Estimated by a model fitted to DFT

With ML-HSE06, we obtain for a complex of Cd at a Hf site and Sc substituting for Hf in ferroelectric orthorhombic HfO2 an association energy for Cd_Hf(+1) + Sc_Hf(0) → Cd_Hf–Sc_Hf(+1) of 0.78 eV.